Calculated results with some random noise added

{"formula": "carborundum", "sg": "P63mc", "case": "Co_i migration, 4H, +1 charge state, unpaired electrons: 2", "xc": "approximate DFT-r2SCAN", "migration barrier in the (0 0 1) plane [eV]": 1.71}